Machine-learning estimates, not calculations

With estimated HSE06, we obtain for substitutional Be on the Hf site next to Y substituting for Hf in Hf0.5Zr0.5O2 in hafnia's polar orthorhombic form, with Hf and Zr in alternate (001) planes (remark: shallow levels aren't counted) a ε(+1/0) measured down from the conduction band edge of 4.79 eV.
Calculations on an empty O lattice site immediately neighbouring one Te atom in place of a host O atom in monoclinic HfO2 with surrogate HSE06 (remark: shallow levels aren't counted) yield a location of ε(+2/+1) above the valence band edge of 4.14 eV.
With ML-predicted r2SCAN, we obtain for Ta atom at an interstitial site carrying total charge +5 in Al2O3 (θ-phase) a migration energy of 2.23 eV.
Calculations on substitutional Zr on the Si site paired with an extra Cl atom between lattice sites at nearest-neighbour distance in HfSiO4 (space group I41/amd) with ML-HSE06 yield a reaction energy gain for Zr_Si(0) + Cl_i(+2) → Zr_Si–Cl_i(+2) of 0.72 eV.
With surrogate r2SCAN, we obtain for S on the C site paired with a C vacancy, q = -1 in SiC (space group F-43m) (3C) a rate-limiting migration barrier of 3.9 eV.
With ML-HSE06, we obtain for a complex of the Mg-on-Zr substitution and a single N interstitial at nearest-neighbour separation in m-ZrO2 a binding energy (positive if they attract) (Mg_Zr(-2) + N_i(-2) → Mg_Zr–N_i(-4)) of -0.62 eV.
Calculations on Ti occupying one Ga site next to an extra Mn atom between lattice sites in α-GaN with estimated HSE06 (remark: shallow levels aren't counted) yield a thermodynamic +3/+2 level above the valence band of 0.94 eV.
With ML-estimated r2SCAN, we obtain for Mo_int, q = +4 in GeO2 (space group P3121) (α-quartz) a kinetic barrier to long-range diffusion of 1.33 eV.